Approximate values from a learned model for known or invented materials.

non-crystalline Se$_{64}$Sb$_{29}$Ge$_7$
functional: ML-r2SCAN with HSE06's shift
remark: a learned potential made the glass; this method failed a lab check
estimated Tauc band gap: 1.49 eV

non-crystalline Zr$_{0.41}$Hf$_{0.33}$La$_{0.26}$O$_{0.99}$N$_{0.58}$
functional: ML-r2SCAN with HSE06's shift
remark: a learned potential made the glass; this method failed a lab check
estimated Tauc band gap: 3.32 eV

non-crystalline Nb$_{0.6}$Ba$_{0.4}$O$_{1.01}$N$_{0.59}$
functional: ML-r2SCAN with HSE06's shift
remark: a learned potential made the glass; this method failed a lab check
estimated Tauc band gap: 3.42 eV

amorphous Hf88Zr12 oxynitride with 50% N
functional: ML-r2SCAN with HSE06's shift
remark: a learned potential made the glass; this method failed a lab check
estimated Tauc band gap: 3.15 eV

non-crystalline SiO$_2$-TiO$_2$-Li$_2$O (25.3 mol% TiO$_2$ and 5.3 mol% Li$_2$O, balance SiO$_2$)
functional: ML-r2SCAN with HSE06's shift
remark: a learned potential made the glass; this method failed a lab check
estimated Tauc band gap: 4.77 eV

non-crystalline La$_{0.42}$Zr$_{0.41}$Ga$_{0.17}$O$_{1.1}$N$_{0.41}$
functional: ML-r2SCAN with HSE06's shift
remark: a learned potential made the glass; this method failed a lab check
estimated Tauc band gap: 3.47 eV

non-crystalline La$_2$O$_3$-BaO-GeO$_2$ (37.8 mol% GeO$_2$ and 22 mol% La$_2$O$_3$, balance BaO)
functional: ML-r2SCAN with HSE06's shift
remark: a learned potential made the glass; this method failed a lab check
estimated Tauc band gap: 4.96 eV

non-crystalline Sb$_{58}$Si$_{21}$Te$_{21}$
functional: ML-r2SCAN with HSE06's shift
remark: a learned potential made the glass; this method failed a lab check
estimated Tauc band gap: 0.33 eV

non-crystalline Se$_{71}$Sb$_{23}$Ge$_6$
functional: ML-r2SCAN with HSE06's shift
remark: a learned potential made the glass; this method failed a lab check
estimated Tauc band gap: 1.34 eV

amorphous Sb51Ge14Te24Se11
functional: ML-r2SCAN with HSE06's shift
remark: a learned potential made the glass; this method failed a lab check
estimated Tauc band gap: 0.34 eV

non-crystalline Te$_{48}$Se$_{43}$As$_9$
functional: ML-r2SCAN with HSE06's shift
remark: a learned potential made the glass; this method failed a lab check
estimated Tauc band gap: 0.75 eV

non-crystalline Ge$_{40}$S$_{38}$Se$_{22}$
functional: ML-r2SCAN with HSE06's shift
remark: a learned potential made the glass; this method failed a lab check
estimated Tauc band gap: 1.61 eV